# Approximate values from a learned model for real and hypothetical materials (not first-principles results)

- F$_{6}$NiTe in R$\bar{3}$, #148: ML-r2SCAN hole eff. mass 2.70 m_e
- Co$_{2}$Ge$_{3}$S$_{3}$ in R$\bar{3}$, #148, $\mathrm{Cl_{S}}$: ML-r2SCAN with HSE06 band edges (remark: further charges may be stable) transition level ε(+/0) measured from the VBM 1.08 eV
- amorphous Al$_{0.61}$Si$_{0.25}$Ba$_{0.14}$O$_{1.555}$: an ML model of a learned potential dens. 3.10 g/cm^3
- film of P2/c ScNbO$_{4}$(010) on P2/c ScTaO$_{4}$(010): ML-r2SCAN+rVV10 with HSE06 band edges valence-band edge of ScNbO$_{4}$ above that of ScTaO$_{4}$ 0.06 eV
- N$_{2}$OZr$_{2}$ in C2/m, #12, $\mathrm{H_{i}}$: an ML model of the study of a defect (r2SCAN, against HSE06's band edges) (remark: further charges may be stable) energy of formation of the defect with the Fermi energy at the gap centre, in the growth limit that favours it 0.49 eV
- Zn2Sn2As3P in C2, Zn vacancy: ML-HSE06 (remark: further charges may be stable) transition level ε(+/0) measured from the VBM 0.30 eV
- intermetallic HfZn$_{5}$Ga$_{4}$ in P4/mmm, #123: ML-r2SCAN compression modulus 93 GPa
- Hf6BTe2 in P-62m: ML-r2SCAN estimated E$_{gap}$ 0.00 eV
- TiSn$_{7}$O$_{16}$ (titanium tin oxide) in Immm, #71, $\mathrm{In_{Sn}}$: ML-HSE06 (remark: further charges may be stable) transition level ε(0/-) measured from the VBM 0.42 eV
- (0001)-oriented C$_{8}$CuHf$_{16}$Se$_{8}$Sn$_{4}$ surface in P6$_{3}$/mmc, #194: an ML model of the study of adsorption in HSE06+D4 (starting from r2SCAN's structures) O adsorption energy (HSE06+D4) 1.36 eV
- amorphous Ge$_{5}$Se$_{31}$Te$_{64}$: an ML model of a learned potential dens. 5.27 g/cm^3
- β-AlGaO$_{3}$/β-(Al$_{0.375}$Ga$_{0.625}$)$_{2}$O$_{3}$ heterojunction grown on β-Al$_{0.5}$Ga$_{1.5}$O$_{3}$(001): an ML model of a dielectric-dependent hybrid+SOC (remark: this method failed a lab check) valence-band edge of β-AlGaO$_{3}$ above that of β-Al$_{0.75}$Ga$_{1.25}$O$_{3}$ -0.05 eV
- LiYSe$_{2}$ (lithium yttrium selenide) in P$\bar{3}$m1, #164, $\mathrm{Co_{Li}}$: ML-HSE06 (remark: further charges may be stable) transition level ε(+/0) measured from the VBM 1.28 eV
- ordered Ba$_{0.5}$Sr$_{0.5}$CO$_{3}$ in C2/c, #15, neutral $\mathrm{V_{Sr}}$, strontium chemical potential at its upper limit: ML-r2SCAN E$_{f}$ 10.61 eV
- monolayer PdS2 on Ta(111): ML-r2SCAN+rVV10 W$_{ad}$ (unrelaxed) 7.24 J/m2
- Li$_{2}$WO$_{4}$·H$_{2}$O in Ama2, #40: ML-r2SCAN (remark: without LO-TO splitting) highest optical phonon frequency at Γ 3505 cm⁻¹
- (111)-oriented intermetallic Cu$_{5}$AuZn$_{2}$ surface in Pbam, #55: ML-r2SCAN surface energy γ 1.34 J/m2
- amorphous Si14As28Te47Se11: an ML model of a learned potential dens. 4.67 g/cm^3
- Rb$_{2}$NiAuO$_{4}$ (rubidium nickel gold oxide) in Cm, #8: ML-r2SCAN+U and HSE06 low-frequency dielectric constant 6.7
- amorphous W$_{0.39}$Zn$_{0.33}$Sn$_{0.28}$O$_{2.06}$: ML-r2SCAN+rVV10 (remark: a learned potential made the glass) dens. 6.26 g/cm^3
- amorphous Te$_{0.46}$Zr$_{0.35}$Hf$_{0.19}$O$_{2}$: ML-r2SCAN+rVV10 (remark: a learned potential made the glass) dens. 5.96 g/cm^3
- TiN(001) on PbWO4(101) (scheelite structure): ML-r2SCAN+rVV10 with HSE06 band edges n-SBH 0.84 eV
- SrSe (strontium selenide) in Pm$\bar{3}$m, #221: ML-r2SCAN+rVV10 effective mass of electrons 0.41 m_e
- Li$_{2}$ZnSc$_{6}$O$_{11}$ (lithium zinc scandium oxide) in C2/c, #15, (201) surface plane, from the bulk band edges: ML-r2SCAN VBM depth below vacuum 6.09 eV
- amorphous Sc$_{0.37}$Si$_{0.31}$Al$_{0.32}$O$_{x}$N$_{y}$ (N/(N+O) = 0.31): ML-HSE06 (remark: a learned potential made the glass) estimated bandgap with tail states 4.12 eV
- amorphous Si59Zr26Te15 oxide: ML-r2SCAN with HSE06's shift (remark: a learned potential made the glass; this method failed a lab check) estimated band gap energy by the Tauc method 4.84 eV
- La2Ca2O5 in C2/m, interstitial O, in the growth that favours it most: ML-r2SCAN with HSE06 band edges (remark: further charges may be stable) defect formation energy at mid-gap 0.58 eV
- CsBiSe$_{2}$ (cesium bismuth selenide) in C2/c, #15: ML-r2SCAN+rVV10 modulus of rigidity (G) 5.8 GPa
- (010)-oriented BGaS$_{4}$Sr surface in P2$_{1}$/m, #11, from the bulk band edges: ML-r2SCAN VBM depth below vacuum 6.13 eV
- Si2SeS3 in Cm, Cl on Se's site: ML-r2SCAN+rVV10 with HSE06 band edges (remark: further charges may be stable) transition level ε(+/0) measured from the VBM 1.71 eV
- Au$_{2}$La$_{3}$NiSb$_{3}$ in C2/m, #12: ML-r2SCAN electrical resistivity at 300 K 94 micro-ohm cm
- (100)-oriented CuSTeTl$_{3}$ surface in I2$_{1}$3, #199: ML-r2SCAN+rVV10 surface energy γ 0.30 J/m2